Machine-learning estimates (not calculations).

Calculations on monoclinic Li3BiHg2O6 [C2/m] with ML-HSE06 yield an estimated smallest direct gap of 2.27 eV.